Surrogate-model predictions

We ran estimated HSE06 on As on O's site next to W on Hf's site in monoclinic HfO2 [P21/c] (remark: shallow levels aren't counted) and found that its transition level ε(-/2-) measured from the VBM is 4.97 eV. We ran ML-predicted HSE06 on the Al_Ga-As_O associate in indium gallium zinc oxide [P2/m] (an ordered alloy) and found that its Eb (isolated defects minus complex) for Al_Ga^{0} + As_O^{+} -> (Al_Ga–As_O)^{+} is 0.09 eV. When the B_Al-H_i associate in rhombohedral lanthanum aluminium oxide [R-3c] is calculated with estimated HSE06, the Eb (isolated defects minus complex) for B_Al^{+} + H_i^{+} -> (B_Al–H_i)^{2+} is 0.46 eV. We ran estimated HSE06 on the Ba_Zr-In_Zr associate in zirconium(IV) silicate [I4_1/amd] and found that its Eb (isolated defects minus complex) for neutral defects is 0.64 eV. We ran ML-estimated HSE06 on the F_i-F_i associate in gallium monoarsenide and found that its Eb (isolated defects minus complex) for F_i^{-} + F_i^{-} -> (F_i–F_i)^{2-} is -0.1 eV. We ran estimated HSE06 on the Ge_La-Li_La associate in hexagonal lanthanum sesquioxide and found that its Eb (isolated defects minus complex) for Ge_La^{3-} + Li_La^{2-} -> (Ge_La–Li_La)^{5-} is -0.33 eV. We ran ML-estimated HSE06 on the Sn_Mg-Y_Mg associate in magnesium monoxide and found that its Eb (isolated defects minus complex) for Sn_Mg^{-} + Y_Mg^{+} -> (Sn_Mg–Y_Mg)^{0} is 0.71 eV. When the Sr_Al-H_i associate in aluminium nitride is calculated with ML-predicted HSE06 (remark: shallow levels aren't counted), the transition level ε(2+/+) measured from the VBM is 0.23 eV. When the In_Al-Zr_Al associate in theta-aluminum(III) oxide is calculated with ML-estimated HSE06, the Eb (isolated defects minus complex) for In_Al^{0} + Zr_Al^{+} -> (In_Al–Zr_Al)^{+} is 0.04 eV. We ran ML-HSE06 on interstitial Be next to interstitial O in β-Si3N4 [P63/m] and found that its Eb (isolated defects minus complex) for Be_i^{2+} + O_i^{2-} -> (Be_i–O_i)^{0} is 3.87 eV. When the Ca_In-Sn_In associate in c-diindium trioxide is calculated with surrogate HSE06 (remark: shallow levels aren't counted), the transition level ε(+/0) measured from the VBM is 0.36 eV. We ran ML-predicted HSE06 on the N_S-Sb_Mo associate in molybdenite (moly disulfide) [P6_3/mmc] and found that its Eb (isolated defects minus complex) for N_S^{0} + Sb_Mo^{-} + h⁺ -> (N_S–Sb_Mo)^{0} is 0.38 eV. When the Mg_Zn-Sr_Zn associate in zinc monoxide is calculated with surrogate HSE06, the Eb (isolated defects minus complex) for neutral defects is -0.01 eV. When the Te_Si-Na_i associate in elemental silicon is calculated with ML-predicted HSE06, the Eb (isolated defects minus complex) for Te_Si^{2+} + Na_i^{+} -> (Te_Si–Na_i)^{3+} is -0.74 eV. We ran ML-HSE06 on Cl on O's site next to Ti on Be's site in wurtzite BeO [P63mc] (remark: shallow levels aren't counted) and found that its transition level ε(+/0) measured from the VBM is 7.47 eV. When the Cu_i-K_i associate in α-quartz silicon(IV) oxide is calculated with ML-estimated HSE06 (remark: shallow levels aren't counted), the transition level ε(3+/2+) measured from the VBM is 0.94 eV.